Values estimated by a neural network for known or invented materials (not first-principles results):

Compound & Method & Remark & Result \\
\hline
amorphous Si0.54La0.39Al0.07O1.77 & ML-r2SCAN & a learned potential made the glass & estimated band gap including tail states 4.55 eV \\
amorphous La0.67Si0.33O1.67 & ML-HSE06 & a learned potential made the glass & estimated band gap including tail states 5.39 eV \\
amorphous Se0.46Sb0.45Si0.09 & ML-r2SCAN+D3 & a learned potential made the glass & estimated Eg (without band tails) 1.32 eV \\
amorphous Si0.79Ta0.21O2.1 & ML-r2SCAN & a learned potential made the glass & estimated band gap including tail states 4.32 eV \\
amorphous silicon tantalum oxynitride (Si0.81Ta0.19O1.684N0.274) & ML-HSE06 & a learned potential made the glass & estimated band gap including tail states 3.79 eV \\
amorphous Si0.95Sc0.05O1.98 & ML-r2SCAN & a learned potential made the glass & estimated band gap including tail states 5.10 eV \\
amorphous Sc0.57Si0.43O1.71 & ML-r2SCAN & a learned potential made the glass & estimated band gap including tail states 4.28 eV \\
amorphous Ge45As6Te49 & ML-r2SCAN+D3 & a learned potential made the glass & estimated Eg (without band tails) 0.96 eV \\
amorphous Si0.68Sr0.32O1.68 & ML-HSE06 & a learned potential made the glass & estimated band gap including tail states 5.39 eV \\
amorphous As86Y14 oxide & ML-HSE06 & a learned potential made the glass & estimated band gap including tail states 4.47 eV \\
amorphous Ta0.54Si0.39Ti0.07O2.27 & ML-r2SCAN & a learned potential made the glass & estimated band gap including tail states 3.67 eV \\
amorphous Mg0.59Ti0.21Si0.2O1.41 & ML-HSE06 & a learned potential made the glass & estimated band gap including tail states 4.60 eV \\
amorphous Si43Al26Mg24Ti7 oxynitride with 6% N & ML-r2SCAN & a learned potential made the glass & estimated band gap including tail states 2.98 eV \\
amorphous Si0.57La0.37Ta0.06O1.84 & ML-r2SCAN & a learned potential made the glass & estimated band gap including tail states 4.44 eV \\
amorphous Te0.72Ge0.12Sb0.08S0.08 & ML-r2SCAN+D3 & a learned potential made the glass & estimated Eg (without band tails) 0.98 eV \\
amorphous Te-S-Sb (20 at.% S and 20 at.% Sb, balance Te) & ML-HSE06 & a learned potential made the glass & estimated Eg (without band tails) 1.25 eV \\
amorphous Te0.69S0.13Ge0.12Sb0.06 & ML-HSE06 & a learned potential made the glass & estimated Eg (without band tails) 1.33 eV \\
amorphous As56Mg37Al7 oxynitride with 32% N & ML-HSE06 & a learned potential made the glass & estimated band gap including tail states 3.56 eV \\
amorphous La0.39Si0.36Sr0.25O1.55 & ML-HSE06 & a learned potential made the glass & estimated band gap including tail states 5.32 eV \\
amorphous silicon strontium titanium oxynitride (Si0.61Sr0.31Ti0.08O0.935N0.503) & ML-HSE06 & a learned potential made the glass & estimated band gap including tail states 3.46 eV \\
amorphous silicon scandium yttrium oxynitride (Si0.58Sc0.24Y0.18O1.236N0.369) & ML-r2SCAN & a learned potential made the glass & estimated band gap including tail states 3.49 eV \\
amorphous As0.4Te0.21Ge0.2Sb0.12Se0.07 & ML-r2SCAN+D3 & a learned potential made the glass & estimated Eg (without band tails) 1.11 eV \\
amorphous Sr0.47Si0.38Y0.15O1.46 & ML-HSE06 & a learned potential made the glass & estimated band gap including tail states 5.17 eV \\
amorphous Se0.51Te0.27Sb0.22 & ML-HSE06 & a learned potential made the glass & estimated Eg (without band tails) 1.29 eV \\